Estimates, from a fitted model

For each compound: ML-estimated Hill shear modulus [GPa]; ML-estimated linear thermal expansivity [10⁻⁶/K]; ML-estimated formation enthalpy [eV/atom]
PrSi5: 48.8 8 -0.24
Li16.22Sr0.2Si4 (Cmcm, No. 63): 20.9 28 -0.24
Gd2SrFe2O7: 73 10 -2.9
Cl3KSn: 7.8 30 -1.6
AgC2O6Sm (C2/c, No. 15): 29.3 15 -2.0
LaAl0.3Ni4.7: 59 12 -0.29
NdSbTiSe5: 23.2 14 -1.2
AlSi: 47.2 10 0.00
BaFe2Gd2O7: 70 10 -2.9
Sn0.95Ge0.05: 20.0 15 -0.02
AlC4SiTa6: 132 7.7 -0.61
Ba0.92Ni4Sb6Sn6: 44.9 13 -0.33
AlSiTi3: 75 10 -0.58
Lu2N3: 97 9 -1.5
Hf3V2ZnO12: 62 5.2 -3.1
Al2Ca5Ge5Sr2: 33.3 15 -0.65
MoW2O9: 62 7.7 -2.1
HfSi0.9Ge0.1O4 (I41/amd): 113 3.4 -3.5
Mn2.43Fe0.47Ca0.12Al1.98Si3O11.28S0.72: 79 5.0 -2.8
Fe0.27Os0.75Mo0.87Ni0.11P: 116 9 -0.44
Cd3Hg8Te11: 14.6 4.6 -0.24
Dy0.1Ce0.9: 13.8 7.4 -0.09
Ru4SiTb: 72 8 -0.37
Mg3B0.8C0.2: 34.3 17 -0.06
B2C2Sc: 111 9 -0.54
Y0.92Tb0.08B5.7: 81 6.0 -0.46
AuMo2: 89 7.8 0.06
Ni0.3Cd0.7O2: 41.8 11 -0.8
As3B4EuO12: 30.9 10 -2.3
MoNbTi: 55 7.5 -0.12
As0.9P0.1: 25.7 17 0.00
FeTeZr: 72 9 -0.64